Neural-network predictions for known or invented materials

At the ML-r²SCAN level, InIrMg₂ [P6₃/mmc, no. 194] shows a wavelength (dip in reflectance) of 595 nm.

At the ML-r²SCAN level, Sn₄Pt₅Ca₂ [Fmmm, no. 69] shows an estimated band gap with spin-orbit coupling of 0.00 eV.

At the ML-HSE06 level, Nb₂WO₈ [C2/m, no. 12] shows an estimated least direct gap of 3.44 eV.

At the ML-r²SCAN level, Sc₂RhCo₂Sr [Cmmm, no. 65] shows a mean field temperature of 973 K.